These calculated values have been blurred a little, so none is exact

zinc-blende InP, Ga_int(+3); approximate HSE06; migration barrier (in all three dimensions) 1.09 eV
BN, Fe_B-V_B pair, q = -3, zinc-blende, unpaired electrons: 1; approximate HSE06; long-range migration barrier (in all three dimensions) 4.09 eV
rock-salt ZrN, Al(Zr) diffusing via V(Zr); approximate r2SCAN (remark: The lowest form has the vacancy as far from the guest as the definition allows, so they may repel, and be kept together only by the definition); migration barrier (in all three dimensions) 4.82 eV
zinc-blende CdTe, Ti interstitial in charge state +2, unpaired electrons: 2; approximate r2SCAN; migration enthalpy (in all three dimensions) 0.64 eV
3C-SiC, +2 state of Pt in interstitial configuration; approximate HSE06; activation energy for migration (in all three dimensions) 2.14 eV
bulk 2H-MoS2, Ge atom at an interstitial site with charge 0; approximate r2SCAN (remark: r2SCAN's barrier changed by -0.16 eV from the smaller supercell to the larger, so it may not be converged in the cell's size); energy barrier for diffusion (excluding formation) (within the (0 0 1) plane) 0.47 eV
rock-salt TiC, Zr_Ti + V_Ti complex; approximate r2SCAN (remark: The C atoms round a vacancy of Ti can bond to each other in many ways, of which a search meets only some); migration barrier (in all three dimensions) 5.28 eV
garnet Y3Al5O12 [Ia-3d, #230], interstitial vanadium diffusion, 4+ charge state, unpaired electrons: 1; approximate r²SCAN (remark: In r2SCAN a form with the displaced host atom further from the guest, or the host further rearranged, lies up to 0.2 eV below the lowest compact form); three-dimensional migration energy 1.18 eV